{"formula": "cubic Y2O3(110)/tetragonal FeGa3(001) interface", "xc": "ML-r²SCAN+rVV10", "remark": "this method failed a lab check", "interfacial work of separation [J m⁻²]": 1.5}
{"formula": "PdTe2/single-layer MoS2", "xc": "ML-r²SCAN+rVV10", "work of adhesion W_adh for rigid separation [J m⁻²]": 0.3}
{"formula": "Sr2CaF6", "sg": "#164", "case": "F vacancy defect", "xc": "ML-r²SCAN with HSE06 band edges", "remark": "further charges may be stable", "charge-state transition level (0/-) referenced to the VBM [eV]": 8.4}
{"formula": "β-(AlxGa1−x)2O3 (x = 0.625)/β-AlxIn1−xGaO3 (x = 0.75) interface, strained to β-Ga2O3 (001)", "xc": "an ML model of a dielectric-dependent hybrid with spin–orbit coupling", "remark": "this method failed a lab check", "band offset CBM(β-Al0.75In0.25GaO3) − CBM(β-Al1.25Ga0.75O3) [eV]": -0.7}
{"formula": "In0.3125Ga0.6875As0.0625Sb0.9375/InxAl1−xSb (x = 0.0625) interface, strained to InAs0.8125Sb0.1875 (001)", "xc": "ML-HSE06 with spin–orbit coupling", "remark": "this method failed a lab check", "band offset VBM(In0.3125Ga0.6875As0.0625Sb0.9375) − VBM(In0.0625Al0.9375Sb) [eV]": 0.4}
{"formula": "Cs2GeBr4", "sg": "#139", "xc": "ML-r²SCAN+rVV10", "predicted energy band gap [eV]": 1.2}
{"formula": "fcc Pt(111)/tetragonal RbN3(112) interface, coincidence cell 2", "xc": "ML-r²SCAN+rVV10", "remark": "this method failed a lab check", "interfacial work of separation [J m⁻²]": 0.8}
{"formula": "Zr3WMn8", "sg": "#1", "xc": "ML-r²SCAN", "predicted energy band gap [eV]": 0.0}
{"formula": "a-(TiO2)0.571(SiO2)0.37(Nb2O5)0.058", "xc": "ML-r²SCAN+rVV10", "remark": "a learned potential made the glass", "mass per unit volume [g/cm^3]": 3.3}
{"formula": "bilayer NaTaCl6", "xc": "ML-r²SCAN+rVV10", "remark": "this method failed a lab check", "work of adhesion [J m⁻²]": 0.22}
{"formula": "Ti6IrAu", "sg": "Pm-3", "xc": "ML-r²SCAN", "heat of formation [eV/atom]": -0.5}
{"formula": "LaGaN2", "sg": "#122", "xc": "ML-r²SCAN", "shear modulus G [GPa]": 43}
{"formula": "YScMg2Ag4(01-18) surface", "sg": "#166", "xc": "ML-r²SCAN", "work function Φ [eV]": 3.6}
{"formula": "cubic LaMg2(100)/NaCl-type LiH(100) interface", "xc": "ML-r²SCAN+rVV10", "remark": "this method failed a lab check", "interfacial work of separation [J m⁻²]": 0.6}
{"formula": "Ga2GeO4F2", "sg": "#62", "xc": "ML-r²SCAN", "Tr(κL)/3 of the isotopically pure material at 300 K (BTE, r2SCAN functional) [W/(m·K)]": 13}
{"formula": "Cd2IrGa10", "sg": "I4/mmm", "xc": "ML-r²SCAN", "plasma frequency ωp [eV]": 4.6}